Learned estimates of DFT results for materials that may not exist (not simulated directly)

BaCuO2 [P4/mmm] by ML-PBEsol+U → high-frequency dielectric constant 8.5
amorphous Mg44Ta33Zr23 by ML-r2SCAN (remark: a learned potential made the glass) → formation energy 0.21 eV atom⁻¹
Sr2Pd5Ga4 [Fmmm, no. 69] by ML-r2SCAN → Drude plasma frequency 3.59 eV
interface between Ag(001) and MgF2(101) by ML-r2SCAN+rVV10 with HSE06 band edges → electron Schottky barrier 2.90 eV